These calculated values have been blurred a little, so none is exact.

What does approximate r2SCAN meta-GGA give for the vacancy formation energy of vacancy-mediated tantalum diffusion on the iridium sublattice in Ir? about 1.7 eV.
For a system consisting of vacancy-mediated platinum diffusion on the molybdenum sublattice in Mo, the approximate r2SCAN meta-GGA vacancy formation energy is 3.24 eV.
Approximate r2SCAN meta-GGA puts the vacancy formation energy for Mg migration by the vacancy mechanism in Rh (Fm-3m, fcc, on Rh's site, paired with a vacancy of Rh) at 1.26 eV.
Using approximate r2SCAN meta-GGA, we find that the vacancy formation energy for vacancy-mediated manganese diffusion on the titanium sublattice in Ti (P6₃/mmc, hcp) is 2.4 eV.
Our approximate r2SCAN meta-GGA estimate of the vacancy formation energy for vacancy-mediated zirconium diffusion on the gold sublattice in Au is 0.3 eV.
[approximate r2SCAN meta-GGA] The vacancy formation energy for Mo migration by the vacancy mechanism in Rh (Fm-3m, fcc, on Rh's site, paired with a vacancy of Rh) is about 1.57 eV.
Modelling vacancy-mediated niobium diffusion on the titanium sublattice in Ti (P6₃/mmc, hcp) with approximate r2SCAN meta-GGA, one finds that the vacancy formation energy is about 2.37 eV.
The predicted vacancy formation energy for vacancy-mediated zirconium diffusion on the gold sublattice in Au, using approximate r2SCAN meta-GGA, is about 0.63 eV.
For vacancy-mediated rhenium diffusion on the nickel sublattice in Ni, we find the approximate r2SCAN meta-GGA vacancy formation energy to be about 1.9 eV.
System: vacancy-mediated copper diffusion on the titanium sublattice in Ti (P6₃/mmc, hcp); functional: approximate r2SCAN meta-GGA; vacancy formation energy: about 1.99 eV.
